# Predictions of a model fitted to DFT for possibly hypothetical materials (not first-principles results)

When Gd2 O7 Pb2 (space group P-1) (temp. 300 K) is calculated with ML-DFT-r2SCAN, the κ_L (isotopically pure) is 2.24 W/(m·K).